Estimates, from a fitted model

# ML-estimated band gap [electron volts]; ML-estimated static permittivity
Cu2GeSe0.75S2.25 is 1.5 12.8
Ti3Pr2K2O10 is 3.3 65
Zn3Mg2Nd2S8 is 2.8 15.3
PrTeCl is 1.7 16.3
SrH4SO6 is 7.6 7.5
Na2Ca4B4O11 is 6.2 9.6
LaSI is 3.5 12.6
K2Pd0.92Ir0.08N4O12 is 2.5 4.92
Cs4Ge3B6O17 is 5.5 6.4
SmSbSSiO is 1.4 17.7
CuBa2O2I2 is 1.9 9.2
Sr3F3BiS2.7O0.3 is 1.9 23.9
Cd0.92Ca0.08Te [F-43m] is 1.7 10.3
NaGeAsS4 is 2.5 11.7
RbPbI2.38Br0.62 is 2.1 17.8
Mo0.99Fe0.01S2 is 1.8 12.5